formula & symmetry & theory & result \\
\hline
F6Mg2V & C2/m & ML-r2SCAN+U+rVV10 & largest spin magnetic moment in an atom-centered sphere 2.32 Bohr magnetons \\
Ca3(BO3)2 & R-3c & ML-r2SCAN+rVV10 shifted to the HSE06 gap & ordinary index n_o at 589 nm (E ⊥ c) 1.77 \\